Machine-learning estimates, not calculations

ML-predicted HSE06 hybrid DFT run on HfO2 [Pca21], In on Hf's site next to a vacancy of Hf finished: binding energy (positive if they attract) (In_Hf(-1) + v_Hf(0) → In_Hf–v_Hf(-1)) = 0.35 eV